Ba1 Mg3 Nb30 Rh2 (P-1, No. 2)
functional: ML-DFT (r2SCAN)
bulk modulus: 110 GPa

ML WSSe (S side down) supported on HfSiS
functional: ML-r2SCAN+rVV10 with HSE06 band edges
remark: this method failed a lab check
electron barrier: 0.79 eV

Cd2 Cu2 O23 V8 (P-1, No. 2)
functional: ML-DFT (r2SCAN)
static dielectric constant: 15.9

La4Mn3Ge8Ir (Cmcm), (001) surface
functional: ML-DFT (r2SCAN)
surface energy: 1.08 J/m²

Ba1 H2 Rh2 (I4/mmm, No. 139), interstitial H (H_i) diffusion, path: the easiest
functional: ML-r2SCAN on a learned potential's paths
migration barrier: 0.87 eV

crystalline NbAgN2/zirconia stack, with 7 O/nm² at the interface
functional: ML-DFT (r2SCAN)
remark: a learned potential made the glass
unrelaxed work of separation: 3.29 J/m²

KSc3CuAsSe7 (P21/m)
functional: ML-r2SCAN+rVV10
hole mass: 0.99 m_e

C16H15N2O3P (P-1, No. 2)
functional: ML-r2SCAN+rVV10
mean lattice thermal conductivity with one isotope of each element at 300 K by the Boltzmann equation in r2SCAN: 1.53 W/(m K)